Fm-3m SrO(100) on R-3 ZnGeO3(0001) was studied in ML-r2SCAN+rVV10 with HSE06 band edges, where its valence band discontinuity ΔEv (positive if higher in the film) equals 1.62 eV. Hf2CS2 [Amm2] was studied in ML-r2SCAN+rVV10, where its enthalpy of formation equals -1.43 eV atom⁻¹. A (121) slab of Ba9Si2Ge13 [I4/m] was studied in ML-r²SCAN, where its surface energy per unit area equals 0.58 J/m². Within ML-r2SCAN and r2SCAN+rVV10, Hg5Al2Te8 [I-4m2] is found to have an εs of 17.5. Pb2Br3Cl [C2/m] was studied in ML-r2SCAN+rVV10, where its enthalpy of formation equals -1.10 eV atom⁻¹. Er4VMoC3N3 [R-3m] was studied in ML-r²SCAN (remark: 4f levels left out), where its estimated band gap Eg equals 0.00 eV. Within ML-r2SCAN+rVV10, BaTe (100) on top of Cu2ZnGeS4 (001) (remark: this method failed a lab check) is found to have a work per unit area to separate the interface into two free surfaces of 0.65 J/m². A (100) slab of MnF2 [P21/c] (from the bulk band edges) was studied in ML-r²SCAN, where its valence band maximum below the vacuum level equals 6.18 eV. Within ML-r2SCAN+rVV10, a (01-18) slab of ordered Mg0.2Zn0.8S [R3m] (from the bulk band edges) is found to have a valence band maximum below the vacuum level of 6.31 eV. A (101) slab of AlRhSi [Pnma] was studied in ML-r²SCAN, where its work function equals 4.52 eV. The Sr_Ag defect in Ag2HgSiSe3S [Cm] was studied in ML-HSE06 (remark: further charges may be stable), where its (+1/0) defect level above the top of the valence band equals 1.10 eV. LaMg3Bi3 [P63mc] was studied in ML-DD-r2SCANH with spin-orbit coupling, where its estimated band gap Eg equals 0.72 eV. Within ML-r²SCAN, a-In0.29Mg0.27Sn0.25W0.19O1.77 (remark: a learned potential made the glass) is found to have an ε(0) of 14.4. Mg2Pd3Ti2O12 [P2/m] was studied in ML-HSE06, where its estimated band gap Eg equals 2.57 eV. Within ML-r²SCAN, a (001) slab of Mg5Zr3F22 [P21212] is found to have a valence band maximum below the vacuum level of 9.67 eV. Within ML-r2SCAN on a learned potential's paths, Lu vacancy hopping in LuAlO3 [R-3c] (ion charge: 3, path: the easiest) is found to have an E_mig of 3.56 eV.